A fitted model's guesses for materials that may not exist:

At the ML model of the study of a defect (r2SCAN, against HSE06's band edges) level, C in an interstitial position in SnS<sub>2</sub> (stannic sulfide) (#227) (remark: further charges may be stable) shows a defect's formation energy in mid-gap, under the growth that favours it of 2.30 eV.

At the ML-r2SCAN with HSE06 band edges level, the P self-interstitial in P<sub>22</sub>Sn<sub>7</sub>Sr<sub>10</sub>Y<sub>6</sub> (#2) (under the most favorable growth conditions for the defect) (remark: further charges may be stable) shows a formation energy with Fermi level in mid gap of 1.20 eV.